Learned estimates of DFT results for known or invented materials

With ML-r2SCAN+rVV10 with HSE06 band edges, we obtain for CuPd(110) in contact with MgSiN2(010) an electron barrier of 3.23 eV.
With ML-r²SCAN, we obtain for HfW2 on Ga2AsP(001) an interface energy of 0.42 J/m².
With ML-r2SCAN+rVV10, we obtain for monolayer PbI2 on HfTe2 a unrelaxed work of separation of 0.20 J/m².
With ML-r2SCAN+rVV10 with HSE06 band edges, we obtain for WSe2(0001) [P6_3/mmc] with an Ar(100) [Fm-3m] overlayer a valence offset (film less substrate) of -5.96 eV.
Calculations on amorphous Si0.81Sc0.19O1.433N0.315 with an ML model of a learned potential yield a density of 2.61 g/cm³.
With ML-r²SCAN, we obtain for Lu2GaGe (P21/m) a plasma frequency of 3.76 eV.
Calculations on orthorhombic LaGaGeCSe5 (Pnma) (absolute temperature 300 K) with ML-r²SCAN yield an isotopically pure lattice thermal conductivity of 0.95 W/(m K).
Calculations on Sr4P2O(001) [I4/mmm] with a RbLuS2(10-11) [R-3m] overlayer with ML-r2SCAN+rVV10 with HSE06 band edges yield a valence offset (film less substrate) of -1.93 eV.
Calculations on BaSrNdAlSe5 (Fmmm) with ML-r2SCAN+rVV10 yield a shear modulus of 26.7 GPa.
With an ML model of a learned potential, we obtain for amorphous Si78Mg22 oxynitride with 23% N a density of 2.57 g/cm³.
With ML-r2SCAN+rVV10, we obtain for Pb(111) in contact with La2SiO5(100) (remark: this method failed a lab check) a work of separation of 0.58 J/m².
With ML-r²SCAN, we obtain for the orthorhombic Nb5VRu6 (100) surface (Immm) a surface energy of 2.44 J/m².
Calculations on Mo(110) in contact with ZrSi(210) with ML-r2SCAN+rVV10 (remark: this method failed a lab check) yield a work of separation of 3.95 J/m².
Calculations on tetragonal Mg4TiZn2CuO8 (I4/mmm) with ML-r2SCAN+U yield a bulk modulus of 170 GPa.
Calculations on orthorhombic Zn5Ge (Amm2) with ML-r²SCAN yield a shear modulus of 21.5 GPa.
With ML-r²SCAN, we obtain for amorphous Se70N30 (remark: a learned potential made the glass) a formation energy of 0.08 eV/atom.